Estimates for ideal, clean interfaces

Task: estimate the estimated r²SCAN+rVV10 result for trigonal SrMg$_{2}$N$_{2}$ (0001) on monoclinic V$_{2}$O$_{5}$ (001).
Answer: ideal work of separation (W$_{sep}$) 1.33 J/m²

Q: What does estimated r²SCAN+rVV10 give for orthorhombic LaRh (111) on cubic SrO (100) (remark: this method failed a lab check: work of separation)?
A: The ideal work of separation (W$_{sep}$) is 1.04 J/m².

Q: What does estimated r²SCAN+rVV10 give for monoclinic HfTe$_{3}$ (001) on trigonal BaZnO$_{2}$ (10$\bar{1}$2) (remark: this method failed a lab check: work of separation)?
A: The ideal work of separation (W$_{sep}$) is 0.41 J/m².

Q: What does estimated r²SCAN+rVV10 give for tetragonal TiAl (101) on trigonal Ti$_{6}$O (0001)?
A: The ideal work of separation (W$_{sep}$) is 4.43 J/m².

Q: What does estimated r²SCAN+rVV10 give for orthorhombic SiS$_{2}$ (110) on cubic CuBr (100)?
A: The ideal work of separation (W$_{sep}$) is 0.32 J/m².

Q: What does estimated r²SCAN+rVV10 give for body-centered cubic W (111) on orthorhombic AgCuS (001) (remark: this method failed a lab check: work of separation)?
A: The ideal work of separation (W$_{sep}$) is 3.44 J/m².

Q: What does estimated r²SCAN+rVV10 give for Imm2 SrSi6N8(100) on P-31m CdAs2O6(10-10)?
A: The ideal work of separation (W$_{sep}$) is 3.07 J/m².

Task: estimate the estimated r²SCAN+rVV10 result for SiO$_{2}$ (101) (I$\bar{4}$2d) on trigonal MgBr$_{2}$ (0001).
Answer: ideal work of separation (W$_{sep}$) 0.6 J/m²

Task: estimate the estimated r²SCAN+rVV10 result for cubic Fe (100) on tetragonal Ta$_{3}$B$_{2}$ (100).
Answer: ideal work of separation (W$_{sep}$) 4.79 J/m²

Task: estimate the estimated r²SCAN+rVV10 result for rock-salt NbN (100) on orthorhombic PtO$_{2}$ (100) (remark: this method failed a lab check: work of separation).
Answer: ideal work of separation (W$_{sep}$) 3.99 J/m²

Q: What does estimated r²SCAN+rVV10 give for B2 YbIn (110) on bcc Cr (111)?
A: The ideal work of separation (W$_{sep}$) is 2.33 J/m².

Task: estimate the estimated r²SCAN+rVV10 result for R-3m PtCoO2(01-12) on Cmcm SrSn(001).
Answer: ideal work of separation (W$_{sep}$) 1.61 J/m²